Formula; Theory; Remark; εs
lanthanum titanium strontium oxide glass (La0.47Ti0.32Sr0.21O1.555); ML-r2SCAN meta-GGA; a learned potential made the glass; 20.8
Sr-Hf-O glass (cation ratio Sr:Hf = 90:10); ML-r2SCAN meta-GGA; a learned potential made the glass; 14.1
amorphous As48Zn28Si24 oxide; ML-r2SCAN meta-GGA; a learned potential made the glass; 7.7
amorphous Te64Nb26Pb10 oxide; ML-r2SCAN meta-GGA; a learned potential made the glass; 25.7
aluminum boron phosphorus germanium oxide glass (Al0.52B0.31P0.12Ge0.05O1.645); ML-r2SCAN meta-GGA; a learned potential made the glass; 5.89
indium germanium lanthanum oxide glass (In0.42Ge0.33La0.25O1.665); ML-r2SCAN meta-GGA; a learned potential made the glass; 15.5
amorphous Si34H66 at 2.134 g/cm³; ML-r2SCAN meta-GGA; a learned potential made the glass; 8.9
amorphous Mo67La19Si14 oxide; ML-r2SCAN meta-GGA; a learned potential made the glass; 12.3
amorphous Al62Zr38 oxide; ML-r2SCAN meta-GGA; a learned potential made the glass; 14.3
amorphous Si65Li16Al13Sr6 oxide; ML-r2SCAN meta-GGA; a learned potential made the glass; 5.49
amorphous Bi84Hf16 oxynitride with 50% N; ML-r2SCAN meta-GGA; a learned potential made the glass; 28.3
glassy Si0.45Sr0.39B0.16OxNy (N/(N+O) = 0.55); ML-r2SCAN meta-GGA; a learned potential made the glass; 10.2